Estimates for ideal, clean interfaces

According to ML-predicted r²SCAN+rVV10, Na2Se(111) [Fm-3m]/ThCu2P2(0001) [P-3m1] has an ideal work of separation (W_sep) of 0.48 J/m2. At the ML-predicted r²SCAN+rVV10 level, Pd4S(001) [P-42_1c]/LuRh2(110) [Fd-3m] shows an ideal work of separation (W_sep) of 4.12 J/m2. According to ML-predicted r²SCAN+rVV10, Ti(0001) on MoB2(01−12) (rhombohedral MoB2 structure) (remark: this method has passed no lab check, and failed one on pairs that react) has a separation work of 5.95 J/m2. At the ML-predicted r²SCAN+rVV10 level, YZn(100) [Pm-3m]/MgB2(10-10) [P6/mmm] shows an ideal work of separation (W_sep) of 4.61 J/m2. At the ML-predicted r²SCAN+rVV10 level, Ga4GeO8(001) [C2/m]/RbCaF3(110) [Pm-3m] shows an ideal work of separation (W_sep) of 1.4 J/m2. According to ML-predicted r²SCAN+rVV10, Al(100) [Fm-3m]/TaVO5(101) [Pnma] (remark: this method failed a lab check: work of separation) has an ideal work of separation (W_sep) of 1.09 J/m2. According to ML-predicted r²SCAN+rVV10, TiAl(101) on Ti-ended TiB2(0001) (aluminium diboride structure) (remark: this method has passed no lab check, and failed one on pairs that react) has a separation work of 4.25 J/m2. At the ML-predicted r²SCAN+rVV10 level, TaB2(0001) [P6/mmm]/K(110) [Im-3m] shows an ideal work of separation (W_sep) of 1.45 J/m2. According to ML-predicted r²SCAN+rVV10, I4/mmm NbPd3(001) on Pnma TiB(101) has an ideal work of separation (W_sep) of 4.34 J/m2. At the ML-predicted r²SCAN+rVV10 level, Ta(110) deposited on NaCl(110) (remark: this method failed a lab check: a work of adhesion's change between two substrates) shows a separation work of 0.66 J/m2. According to ML-predicted r²SCAN+rVV10, Cu(001) deposited on C-ended Ti3AlC(111) (remark: this method has passed no lab check, and failed one on pairs that react) has a separation work of 3.48 J/m2. At the ML-predicted r²SCAN+rVV10 level, MoSi2(101) [I4/mmm]/FeNi(101) [P4/mmm] shows an ideal work of separation (W_sep) of 4.15 J/m2.